Formula, Theory, Remark, Hole barrier from the first layer into the second [eV]
β-(Al0.75In0.25)2O3–β-(Al0.75Ga0.25)2O3 heterointerface grown on β-Al1.25Ga0.75O3(001), an ML model of a dielectric-dependent hybrid with spin–orbit coupling, this method failed a lab check, 0.2
K0.5Ag0.5SbO3–YAl0.75Sc0.25O3 heterointerface grown on LaAlO3(001), an ML model of a dielectric-dependent hybrid with spin–orbit coupling, this method failed a lab check, 0.7
β-AlGaO3–β-AlIn0.25Ga0.75O3 heterointerface grown on β-In0.25Ga1.75O3(001), an ML model of a dielectric-dependent hybrid with spin–orbit coupling, this method failed a lab check, 0.1
LaScO3/PbSnO3 on NaNbO3(001), an ML model of a dielectric-dependent hybrid with spin–orbit coupling, this method failed a lab check, -0.5
CaSn0.5Ti0.5O3–CaHfO3 heterointerface grown on BaHf0.25Ti0.75O3(001), an ML model of a dielectric-dependent hybrid with spin–orbit coupling, this method failed a lab check, 0.1
β-Al1.25In0.25Ga0.5O3–β-(Al0.75In0.25)2O3 heterointerface grown on β-Ga2O3(010), an ML model of a dielectric-dependent hybrid with spin–orbit coupling, this method failed a lab check, 0.1
La0.5Bi0.5InO3–SrSnO3 heterointerface grown on LSAT(001), an ML model of a dielectric-dependent hybrid with spin–orbit coupling, this method failed a lab check, 1.6
KTaO3–La0.5Y0.5ScO3 heterointerface grown on SrTiO3(001), an ML model of a dielectric-dependent hybrid with spin–orbit coupling, this method failed a lab check, -0.2
BiIn0.75Lu0.25O3–LaScO3 heterointerface grown on KNbO3(001), an ML model of a dielectric-dependent hybrid with spin–orbit coupling, this method failed a lab check, 0.9
SrGeO3–NaSbO3 heterointerface grown on NaNbO3(001), an ML model of a dielectric-dependent hybrid with spin–orbit coupling, this method failed a lab check, 1.0
β-(Al0.75In0.25)2O3–β-(Al0.25Ga0.75)2O3 heterointerface grown on β-AlGaO3(−201), an ML model of a dielectric-dependent hybrid with spin–orbit coupling, this method failed a lab check, 0.1
β-(Al0.75In0.25)2O3–β-AlGaO3 heterointerface grown on β-Al0.5Ga1.5O3(−201), an ML model of a dielectric-dependent hybrid with spin–orbit coupling, this method failed a lab check, 0.2